Approximate values: calculated results with some random noise added.

The short answer is that the approximate HSE06+SOC segregation energy from the bulk for the Sb_Si defect coordinated to 1 Co and 4 Si at site 2 in plane 2 of Si/a-Co0.50Si0.50 junction sample 1 is about -0.74 eV.
For substitutional P on the N site at the Al0.25Ga0.75N/GaN(0001) interface (2.85×10¹⁴ cm⁻²), approximate hybrid DFT (HSE06) gives the segregation energy (from the interior of GaN) as -0.08 eV.
Checked the approximate DFT (r2SCAN) free energy of segregation to grain boundaries for Mo alloyed with Sn (T = 900 K) and got about -0.86 eV.
If approximate DFT (r2SCAN) is used for S_Ge or S_Si at the interface between Si and the Si0.75Ge0.25(001) substrate (1.66×10¹⁴ cm⁻²) (remark: the alloy is an ordered stand-in), the resulting segregation energy (from the interior of Si) is about -0.09 eV.
Result for Si replacing Al next to S replacing N (Si_{Al}–S_{N}) in wurtzite AlN (No. 186), approximate hybrid DFT (HSE06) level, binding energy (positive if they attract) (Fermi level at mid-gap): -0.48 eV.
Next is substitutional S on the As site at the Al0.25Ga0.75As/GaAs(001) interface (1.56×10¹⁴ cm⁻²), where approximate DFT (r2SCAN) puts the energy relative to the main interface site (in place of As, in the fourth atomic layer of GaAs) at about 0.0 eV.
